Surrogate-model predictions:

We ran ML-r2SCAN with HSE06 band edges on an Ag-on-Hg antisite in Ag$_{2}$HgSiSe$_{4}$ (Pmn2$_{1}$) (remark: further charges may be stable) and found that its transition level above valence band (0/-1) is 0.06 eV.

We ran ML-r2SCAN and r2SCAN+rVV10 on Rb$_{6}$SCl$_{4}$ (P4/mnc) and found that its electronic permittivity is 2.52.

We ran ML-r2SCAN+rVV10 on BaHgSnTe$_{4}$ (I222) and found that its energy of formation is -0.72 eV per atom.

We ran ML-r2SCAN+rVV10 on a film of MnIr(110) on Si(110), coincidence cell 4 (remark: this method failed a lab check) and found that its work of separation is 4.12 J/m².

When the (100) surface plane of Mo$_{3}$Zn (Pm$\bar{3}$n) is calculated with ML-RPBE, the adsorption energy of H by RPBE is -0.74 eV.

We ran ML-r2SCAN on CaRu$_{2}$O$_{5}$ (Immm) and found that its estimated band gap is 0.00 eV.

We ran ML-r2SCAN+rVV10 on a film of NdPO$_{4}$(001) on YF$_{3}$(010) (remark: this method failed a lab check) and found that its work of separation is 0.86 J/m².

We ran ML-r2SCAN+rVV10 on amorphous B61Fe39 oxynitride with 37% N (remark: a learned potential made the glass) and found that its formation energy is -1.65 eV/atom.

We ran ML-r2SCAN+rVV10 with HSE06 band edges on a FePt(100) contact on Sr$_{3}$GeO(100) (remark: this method failed a lab check) and found that its electron barrier is 0.69 eV.

When Ba$_{5}$V$_{2}$Ni$_{2}$Sn$_{3}$O$_{18}$ (P2$_{1}$2$_{1}$2$_{1}$) is calculated with ML-HSE06, the estimated band gap is 3.58 eV.

When Cs$_{4}$CI$_{3}$ (R$\bar{3}$m) is calculated with ML-r2SCAN, the shear modulus is 5.2 GPa.

We ran ML-r2SCAN with HSE06 band edges on a native Ta interstitial in TaIO$_{5}$ (Pm) (in the growth that favours it most) (remark: further charges may be stable) and found that its formation energy with Fermi level in mid gap is 3.42 eV.

When the (010) surface of CoIn3Al8Sb12 (P1) is calculated with ML-r2SCAN+rVV10, the surface energy is 0.73 J/m².

When the (100) surface plane of AgCdBeBO$_{4}$ (C2/c) is calculated with ML-r2SCAN+rVV10, the surface energy is 0.82 J/m².

We ran ML-r2SCAN+rVV10 on Bi(0001) on W-ended WC(0001) (tungsten carbide structure) (remark: this method failed a lab check) and found that its work of separation is 1.51 J/m².

We ran ML-r2SCAN on FeRu$_{2}$Pt (P4/mmm) and found that its plasma frequency is 4.77 eV.

We ran ML-r2SCAN on the (111) surface plane of Si$_{5}$Al$_{2}$Sb (I4/mcm) and found that its surface energy is 0.85 J/m².

We ran ML-r2SCAN+rVV10 on Rb3Se5 (P1) and found that its energy of formation is -0.88 eV per atom.

We ran ML-r2SCAN+rVV10 on the CdGa$_{4}$Co$_{2}$H$_{4}$Cl$_{2}$ bilayer (remark: this method failed a lab check) and found that its work of separation is 0.333 J/m².

We ran an ML model of a dielectric-dependent hybrid + spin-orbit coupling on a CaSnO$_{3}$/LaScO$_{3}$ heterostructure, pseudomorphic on Ba$_{0.5}$Pb$_{0.5}$TiO$_{3}$(001) (remark: this method failed a lab check) and found that its hole barrier from the first layer into the second is -0.88 eV.

We ran ML-r2SCAN+rVV10 on a-Zn$_{27.3}$Y$_{18.2}$O$_{54.5}$ (remark: a learned potential made the glass) and found that its density is 5.38 g/cm³.

When CaCoRh2Ga4 (R-3m) is calculated with ML-r2SCAN, the bulk modulus is 95 GPa.

We ran ML-r2SCAN on BaV$_{4}$As$_{3}$ (P4/mmm) and found that its plasma frequency is 2.39 eV.

We ran ML-r2SCAN on the (111) surface of CaLaMgSbO6 (C2/m) (from the bulk band edges) and found that its ionization potential is 6.20 eV.